Properties predicted by machine learning for possibly hypothetical materials.

Hg(BF4)F (C2/c), (100) surface, from the bulk band edges by ML-DFT (r2SCAN) → EA 5.91 eV
AlBe₂CuS₄ (102) (I-42m, no. 121), from the bulk band edges by ML-DFT (r2SCAN) → EA 3.21 eV
BaCaMgSb2 (Cmc21) by ML-r2SCAN+rVV10 and r2SCAN → average LO phonon energy 19.5 meV
Al₄TiZr₄ (C2/m, no. 12) by ML-DFT (r2SCAN) → avg. Im ε_inter for λ from 800 to 2500 nm 34.7